Within ML-HSE06, Sr₄Ca₄MgCdO₁₀ (C2/m) is found to have an estimated E_g of 4.7 eV.

Ge₃MnTe₄ (Pmn2₁) was studied in ML-HSE06, where its estimated E_g equals 0.9 eV.

Mg₈Se₂O₁₃ (R3) was studied in ML-HSE06, where its estimated E_g equals 4.0 eV.

HfSe₂O₆ (C2/c) was studied in an ML model of an optimally tuned hybrid with spin-orbit coupling, where its estimated E_g equals 6.6 eV.

Within ML-HSE06+D3, Pr₃Al₅O₁₂ (Ia3̄d) (remark: 4f levels left out) is found to have an estimated E_g of 5.7 eV.

Within ML-HSE06, Ce₃VN₂O₁₃ (P2₁/c) is found to have an estimated E_g of 3.0 eV.

Within ML-HSE06, Na₆Be₂Ag₂S₃O₃ (Cm) is found to have an estimated E_g of 2.6 eV.

TlGaCl₆ (R3) was studied in ML-DD-RSH-CAM with spin-orbit coupling, where its estimated E_g equals 4.1 eV.

Within ML-HSE06, Li₂LuYTe₄ (P2/m) is found to have an estimated E_g of 1.5 eV.

BaAg₂F₈ (I4̄) was studied in ML-HSE06, where its estimated E_g equals 3.8 eV.

SrMgSnSb₂ (Immm) was studied in ML-HSE06, where its estimated E_g equals 0.2 eV.

strontium pyrovanadate (P1̄) was studied in an ML model of an optimally tuned hybrid, where its estimated E_g equals 6.0 eV.

Within ML-HSE06, SnPbBr₃N₂Cl₃F₈ (P1̄) is found to have an estimated E_g of 3.2 eV.

Within ML-HSE06, Ra₄Ru₂WO₁₂ (R3m) is found to have an estimated E_g of 2.3 eV.

Sr₃Mg₂ZrBeSe₈ (P1) was studied in ML-DD-r²SCANH with spin-orbit coupling, where its estimated E_g equals 2.2 eV.

Within ML-HSE06, Zr₃Br₄Cl₂ (P3m1) is found to have an estimated E_g of 1.0 eV.

C₁₁H₂₂INO₂ (P2₁) was studied in ML-HSE06, where its estimated E_g equals 5.7 eV.

Ho₂YbS₄ (Pnma) was studied in ML-HSE06 (remark: 4f levels left out), where its estimated E_g equals 1.2 eV.

H2ZnSnSe3S (Cm) was studied in ML-HSE06+D3, where its estimated E_g equals 1.9 eV.

Within ML-PBE0, Ba₆CaTh(LaO₃)₆ (R3̄) is found to have an estimated E_g of 5.6 eV.

Tl₂SrO₂ (P6₃mc) was studied in ML-HSE06, where its estimated E_g equals 2.4 eV.

Ba₇Sb₃ (P6₃mc) was studied in ML-HSE06, where its estimated E_g equals 0.0 eV.

NiAsS3 (C2/m) was studied in ML-HSE06, where its estimated E_g equals 2.3 eV.

Within ML-HSE06, Ca₂PdRh₄Si₃ (P4̄m2) is found to have an estimated E_g of 0.0 eV.

C₆H₆NO₆Sb (P2₁) was studied in ML-HSE06, where its estimated E_g equals 4.0 eV.

Ti5VRu4 (P4/mmm) was studied in ML-HSE06, where its estimated E_g equals 0.0 eV.

Within ML-HSE06, Cs₂PbGeCl₆ (Fm3̄m) is found to have an estimated E_g of 1.9 eV.

LiCu₂InS₄ (I4̄2m) was studied in ML-HSE06, where its estimated E_g equals 0.0 eV.

Cs₂Ni₃H₄O₁₂ (P2₁/c) was studied in ML-HSE06, where its estimated E_g equals 2.3 eV.

Within ML-GW (G₀W₀@r²SCAN), Tb₃Ti₂Ge₂P₂O₆F₁₉ (C2) (remark: 4f levels left out) is found to have an estimated E_g of 6.4 eV.

MgNb₈Al₈Hg₃O₃₆ (I4/mmm) was studied in ML-HSE06, where its estimated E_g equals 3.4 eV.

YBiB₂O₆ (Pmc2₁) was studied in ML-HSE06, where its estimated E_g equals 4.8 eV.